Co2Te2P3Rh (I4/mmm) / ML-r²SCAN / plasmonic quality factor −ε$_{1}$/ε$_{2}$ at 633 nm: 0.0
Al9 Ca3 Mg2 Ta4 Zr2 (No. 8) / ML-r²SCAN / plasmonic quality factor −ε$_{1}$/ε$_{2}$ at 633 nm: 0.1
barium platinum gallium silicide BaPt$_{2}$GaSi (No. 129) / ML-r²SCAN / plasmonic quality factor −ε$_{1}$/ε$_{2}$ at 633 nm: 0.6
LaPdIn$_{2}$Mg intermetallic (No. 107) / ML-r²SCAN / plasmonic quality factor −ε$_{1}$/ε$_{2}$ at 633 nm: 0.4
F1 Ga5 Ho1 (No. 123) / ML-r²SCAN / plasmonic quality factor −ε$_{1}$/ε$_{2}$ at 633 nm: 0.5
As1 Ge1 Zr1 (No. 129) / ML-r²SCAN / plasmonic quality factor −ε$_{1}$/ε$_{2}$ at 633 nm: 0.0
Y8Nb2InTe5S3 (P-62m) / ML-r2SCAN+rVV10 / plasmonic quality factor −ε$_{1}$/ε$_{2}$ at 633 nm: 0.0
Hf$_{4}$TiV$_{3}$Rh$_{2}$ intermetallic (No. 123) / ML-r²SCAN / plasmonic quality factor −ε$_{1}$/ε$_{2}$ at 633 nm: 0.1
BaSr9Zn3 (C2/m) / ML-r²SCAN / plasmonic quality factor −ε$_{1}$/ε$_{2}$ at 633 nm: 1.2
strontium dysprosium telluride SrDyTe$_{2}$ (No. 87) / ML-r²SCAN / plasmonic quality factor −ε$_{1}$/ε$_{2}$ at 633 nm: 0.0
SrLa5Ag6 (Cmmm) / ML-r2SCAN+rVV10 / plasmonic quality factor −ε$_{1}$/ε$_{2}$ at 633 nm: 0.2
ScZr$_{2}$Zn intermetallic (No. 139) / ML-r²SCAN / plasmonic quality factor −ε$_{1}$/ε$_{2}$ at 633 nm: 0.2